ML-hybrid DFT (HSE06) predicts that monoclinic Ba2HoNbO6 (barium holmium niobate) (P21/c) has a high-frequency dielectric constant ε_∞ of 4.2.
ML-r2SCAN+rVV10 gives VTe2/monolayer BiOI a work of adhesion W_adh for rigid separation of 0.2 J m-2.
ML-r2SCAN with HSE06 band edges predicts that O on the N site in beta-Al2Ca3N4 (in the growth that favours it most) (remark: further charges may be stable) has a midgap formation energy of 0.5 eV.
ML-r2SCAN+rVV10 with HSE06 band edges predicts that orthorhombic perovskite-structured CaZrO3 (001) with an Os (0001) overlayer has an n-SBH of 2.1 eV.
ML-HSE06+SOC gives the interface of GaAs with In0.875Ga0.125As0.5P0.5 on a (001) GaAs substrate (remark: this method failed a lab check) a valence band step from In0.875Ga0.125As0.5P0.5 to GaAs of 0.0 eV.
ML-r2SCAN+rVV10 with HSE06 band edges gives Se vacancy in CdZnSiSe4 (I-4) (in the growth that favours it most) (remark: further charges may be stable) a midgap formation energy of 1.9 eV.
ML-DFT (PBEsol) gives a (10-11)-oriented surface of rhombohedral La4N3S (R-3m) a workfunction of 2.4 eV.
ML-r2SCAN with HSE06 band edges predicts that a vacancy on the Li sublattice in cubic Al4InLiS8 (F-43m) (remark: further charges may be stable) has an acceptor ionization energy (0/1−) of 0.5 eV.
ML-r2SCAN+rVV10 predicts that ZrN (100)/monolayer phosphorene has a work of adhesion W_adh for rigid separation of 1.4 J m-2.
ML-r2SCAN+rVV10 predicts that BN (0001) (layered boron nitride type) with a Bi (0001) overlayer (remark: this method failed a lab check) has a reversible work per unit area to separate the interface into two free surfaces of 0.3 J m-2.
ML-r2SCAN+rVV10 with HSE06 band edges gives Ca-terminated orthorhombic perovskite-structured CaSnO3 (010) with an In (101) overlayer an n-SBH of 0.4 eV.
ML-DFT (r2SCAN) predicts that orthorhombic Ga4Al2Mg9N12 (Pnna) has a static dielectric constant κ of 13.
ML-DFT (r2SCAN) gives a-Si-Mg-Ta-O-N (cation ratio Si:Mg:Ta = 51:28:21, N/(N+O) = 0.26) (remark: a learned potential made the glass) a predicted gap with tail states of 2.9 eV.
ML-r2SCAN+rVV10 with HSE06 band edges predicts that MgSe2 (100) [Pa-3] covered by VRh3 (100) [Pm-3m] (remark: this method failed a lab check) has an n-SBH of 1.7 eV.
ML-DFT (r2SCAN) gives zincblende titanium monoantimonide a plasma frequency ω_p of 2.5 eV.
ML-r2SCAN+rVV10 with HSE06 band edges predicts that orthorhombic perovskite-structured SrHfO3 (001) with a Sn (100) overlayer has an n-SBH of 1.9 eV.